Estimates, from a fitted model

Each compound, then its ML-estimated thermal conductivity k [W/mK]
Ba1 Ca1 S4 Si1, 1.2
BeAl<sub>1.99</sub>Cr<sub>0.01</sub>O<sub>4</sub> (beryllium aluminum chromium oxide), 31
Li<sub>3</sub>Al<sub>3</sub>As<sub>4</sub> (lithium aluminum arsenide), 6.4
Ba<sub>5</sub>Sn<sub>2</sub>P<sub>6</sub> (barium tin phosphide), 1.2
PtBaO3, 4.0
Zr<sub>3</sub>Ba<sub>4</sub>Se<sub>10</sub> (zirconium barium selenide), 0.68
Cd<sub>0.96</sub>Mg<sub>0.04</sub>GeP<sub>2</sub>, 8
tetragonal LiY<sub>0.29</sub>Dy<sub>0.71</sub>F<sub>4</sub> (lithium yttrium dysprosium fluoride) [I4<sub>1</sub>/a], 4.0
CsHgCl<sub>2</sub> (cesium mercury chloride), 0.46
Sr6Mn3W2Se3O24, 1.4
Li<sub>2</sub>ZrMoO<sub>6</sub> (lithium zirconium molybdenum oxide), 3.1
FeSb (iron monoantimonide), 5.6
Rh1 Sb1 Se1, 7.4
SnBr<sub>1.6</sub>H<sub>0.4</sub>, 0.62
Ge1 K9 Te6, 0.75
Zn<sub>2</sub>Hf<sub>7</sub>O<sub>16</sub> (zinc hafnium oxide), 2.5